Y2Pt4CuAs3 (#115) by ML-r2SCAN => G 26.7 GPa
Sr8SbP4 (#12) by ML-r²SCAN+rVV10 => G 12.5 GPa
Cs4Ce4In2Ge2S13 (#2) by ML-r2SCAN => G 14.6 GPa
CaMg6Ag6 (Immm) by ML-r2SCAN => G 23.4 GPa